Estimates, from a fitted model

Table. ML-estimated elastic constant C12 [GPa].
YP₀.₄As₀.₆O₄ = 48.1
Ti₀.₉₃V₀.₀₇ = 84
Ni₃NF₃ = 87
Ge₃S₃Se = 9.8
SrAu₂F₈ (I4̄, no. 82) = 19.1
Ce₂Hf₂O₇ = 103
Pt₀.₅₄Fe₀.₄₆ (P6₃/mmc, no. 194) = 126
Fe₂SiMo₅ = 152
CeFeSbAs = 48.0
AlCu₂Re = 157
NbB₁₂ = 139
MoCl₆ = 6.8
TaSbV = 108
CuI₂ = 16.1
CeTl2.96Ga0.04 = 41.0
InPS₁.₆O₂.₄ = 13.3
Nb₀.₄₁Mo₀.₅₉ = 152
Pb₀.₈Co₃.₇₉₂Ni₂.₅₂₈W₀.₈₈ = 150
Ru₀.₁₅Rh₀.₈₅ = 196
AgSe = 36.7
KAlSe₂ = 15.5
Mn₂.₄₃Fe₀.₄₄₁₈Co₀.₀₂₈₂Ca₀.₁₂Al₁.₉₈Si₃O₁₂ = 110
Cs₅Li₂MgFe₂I₁₅ = 9.5
Ca(HS)₂ (P3̄m1, no. 164) = 19.9